Predictions of a model fitted to DFT for real and hypothetical materials.

Cr(BH3)3I3 in #2 by ML-r²SCAN+U+rVV10 shifted to the HSE06 gap => Abbe value 16
Ba2Au3Al4Sn in P-4m2 by ML-r²SCAN => CIELAB lightness L* 79
Ta2PtSe2S4 in C2/m by ML-r²SCAN+rVV10 (remark: probably metallic, and in good metals electrons carry most of the heat) => minimal lattice thermal conductivity (k_min) 0.51 W/m-K
MnPdPtZn in #216 by ML-r²SCAN => electronic DOS at the Fermi energy 0.26 per eV per atom
C6H7FBrNO4 in P-1 by ML-r²SCAN+rVV10 => heat of formation with spin-orbit effects included -0.5 eV atom⁻¹
La2SbCrO6 in P21/c by ML-r²SCAN+U => separation between the lowest conduction band and the next one of the same spin 0.1 eV
GaAs (gallium(III) arsenide) in #186, point defect Mg_Ga by ML-r²SCAN with HSE06 band edges (remark: further charges may be stable) => charge-state transition level (0/−) under the CBM 1.3 eV
PbNpBr6 in C2/m by ML-r²SCAN+rVV10 => predicted lowest direct energy gap with spin–orbit effects 1.3 eV
Co3GeO5 in I4/mcm by ML-r²SCAN => predicted aV (lowest direct gap) -1.1 eV
FeAlGe in #62 by ML-r²SCAN => saturation magnetisation μ_0M_s 0.00 T
PbSn6Te10 in #166 by ML-r²SCAN+rVV10 => vib. free energy (100 K) 5 meV/atom
Al(001) on Sr-ended SrVO3(001) (cubic perovskite structure) by ML-r²SCAN+rVV10 (remark: this method failed a lab check) => wetting angle 97 degrees
TiCoBi in F-43m by ML-r²SCAN => largest phonon DOS gap 27 cm^-1
Sc2VWO6 in #146 by ML-r²SCAN+U shifted to the HSE06 gap => photovoltaic efficiency limit of a 0.5 μm film from direct optical transitions 17 %
Al(001)/MgF2(100) interface by ML-r²SCAN+rVV10 (remark: this method failed a lab check) => wetting angle 146 degrees
CsAlSi3O8 in #2 by ML-r²SCAN => CB1–CB2 separation 1.8 eV
C4H12GaLaO in P21/c by ML-r²SCAN+rVV10 shifted to the HSE06 gap => 589 nm refractive index 1.7
Mn6Sn2Se in P-62m by ML-r²SCAN => Q_LSP (−ε′/ε″) at 633 nm 0.2
Mg7Sn2Sb2 in #166 by ML-r²SCAN+rVV10 shifted to the HSE06 gap => ordinary refractive index at 589 nm 5.2
YSeS3 in R-3 by an ML model of an independent-particle absorption spectrum (r²SCAN, shifted to HSE06's gap) => birefringence Δn at 589 nm 0.6
OMnSe5 in #115 by ML-r²SCAN+rVV10 => DOS at the Fermi level 0.23 per eV per atom
CaGe4O9 in #5 by ML-r²SCAN => ionic dielectric constant 8
Cs2KLuH6 in #225 by ML-r²SCAN+SOC => CB spin splitting 0 meV
SrSeI in #12 by ML-r²SCAN+rVV10 => Young's modulus 25 GPa
LaPt3Ca2 in P6/mmm by ML-r²SCAN => unscreened Drude ħω_p 4.1 eV
AlI3 (aluminum triiodide) in #14 by ML-r²SCAN+rVV10 => ΔE(VB1–VB2) 0.00 eV
Er3Zn7Zr4 in #12 by ML-r²SCAN => Young's modulus 108 GPa
AgHo2BiSe4 in #63, at 300 K by ML-r²SCAN+rVV10 => frequency at 90% cumulative lattice thermal conductivity 106 cm^-1
Ti2InN(0001) [P63/mmc] covered by NiSb2(101) [Pnnm] by ML-r²SCAN+rVV10 => ΔΦ (NiSb2 relative to Ti2InN) -0.1 eV
Rh5Al2Si in #55 by ML-r²SCAN => product of resistivity and electron mean free path along the least favourable axis 29 ×10⁻¹⁶ Ω m²
NaLiZnS2 in P3m1 by ML-r²SCAN => ΔE(VB1–VB2) 0.00 eV
Ba2CoAuPd in #123, (001) surface plane by ML-r²SCAN => isotropic surface stress f (tensile positive) 0.6 N/m